InScRb$_{2}$Br$_{6}$ [#63] by ML-r²SCAN+rVV10 -> conduction-band effective mass 2.5 m0
Li$_{6}$Po$_{2}$O [#164] by ML-r²SCAN+rVV10 -> conduction-band effective mass 0.3 m0
PaMo$_{2}$I$_{6}$ [#5] by ML-r²SCAN+rVV10 -> conduction-band effective mass 11 m0
CPI$_{6}$ [#62] by ML-r²SCAN+rVV10 -> conduction-band effective mass 1.8 m0
CdAgYF$_{6}$ [#102] by ML-r2SCAN meta-GGA -> conduction-band effective mass 0.6 m0
Cs2SnBr5Cl [I4mm] by ML-r²SCAN+rVV10 -> conduction-band effective mass 0.5 m0
Sr$_{2}$SbF [#166] by ML-r2SCAN meta-GGA -> conduction-band effective mass 0.4 m0
Bi$_{2}$CaLi$_{4}$ [#166] by ML-r²SCAN+rVV10 -> conduction-band effective mass 0.4 m0
Tl3CaHgTa3O14 [R-3m] by ML-r²SCAN+rVV10 -> conduction-band effective mass 0.3 m0
Fe$_{2}$BaO$_{5}$ [#59] by ML-r²SCAN+U -> conduction-band effective mass 2.0 m0
In$_{2}$Zn$_{3}$Am$_{2}$Fr$_{10}$O$_{18}$ [#12] by ML-r2SCAN meta-GGA -> conduction-band effective mass 17 m0
MnTl2Ni4P4O20 [Ibca] by ML-r²SCAN+U -> conduction-band effective mass 1.4 m0
IrPt$_{2}$AgSe$_{6}$ [#162] by ML-r²SCAN+rVV10 -> conduction-band effective mass 0.3 m0
Ni2CoTi3(PO4)6 [P1] by ML-r²SCAN+U -> conduction-band effective mass 36 m0
Ba$_{5}$P$_{4}$O$_{15}$ [#63] by ML-r2SCAN meta-GGA -> conduction-band effective mass 0.6 m0
MgTe$_{2}$O$_{6}$Fe$_{2}$ [#147] by ML-r²SCAN+rVV10 -> conduction-band effective mass 2.0 m0
Ir$_{2}$PdS$_{4}$ [#62] by ML-HSE06 with spin-orbit coupling where it matters, over all directions -> conduction-band effective mass 0.8 m0
Na$_{2}$Si$_{3}$GeN$_{6}$ [#36] by ML-r2SCAN meta-GGA -> conduction-band effective mass 0.4 m0
NiMgZnF$_{6}$ [#102] by ML-r²SCAN+U -> conduction-band effective mass 7 m0
Zn$_{10}$MgTe$_{2}$Se$_{7}$S$_{2}$ [#2] by ML-r2SCAN meta-GGA -> conduction-band effective mass 0.16 m0
NiCu$_{2}$Mn$_{2}$K$_{4}$F$_{16}$ [#46] by ML-r²SCAN+U -> conduction-band effective mass 4 m0
TbNaSi$_{2}$O$_{6}$ [#174] by ML-r²SCAN+rVV10 -> conduction-band effective mass 0.5 m0
NaCaCuH4 [P21/m] by ML-r2SCAN meta-GGA -> conduction-band effective mass 0.7 m0
Zn$_{2}$GeSiN$_{4}$ [#4] by ML-r2SCAN meta-GGA -> conduction-band effective mass 0.27 m0
LaBi6SbS12 [P21/m] by ML-r2SCAN meta-GGA -> conduction-band effective mass 0.4 m0
Ge28H28N4O2S2 [P-1] by ML-r²SCAN+rVV10 -> conduction-band effective mass 0.9 m0
AlZnNOF$_{6}$ [#62] by ML-r²SCAN+rVV10 -> conduction-band effective mass 16 m0
Ca$_{2}$Cs$_{2}$S$_{3}$ [#12] by ML-r²SCAN+rVV10 -> conduction-band effective mass 0.5 m0
Sc$_{4}$Ca$_{3}$O$_{9}$ [#2] by ML-r2SCAN meta-GGA -> conduction-band effective mass 1.5 m0
GeS$_{5}$ [#1] by ML-r²SCAN+rVV10 -> conduction-band effective mass 1.0 m0
Tl$_{2}$Cu$_{2}$GeTe$_{4}$ [#42] by ML-r²SCAN+rVV10 -> conduction-band effective mass 0.27 m0
Sr8Al2B5Br3O17 [P-3m1] by ML-r2SCAN meta-GGA -> conduction-band effective mass 0.5 m0